Surrogate-model predictions

{"compound": "Ag(100) [Fm-3m] on a MgGeP2(110) [I-42d] substrate", "method": "estimated r2SCAN+rVV10", "remark": "this method failed a lab check: work of separation", "work of separation [J/m²]": 1.34}
{"compound": "ZrRh3(100) [Pm-3m] on a Pt2Si(112) [I4/mmm] substrate", "method": "estimated r2SCAN+rVV10", "work of separation [J/m²]": 4.06}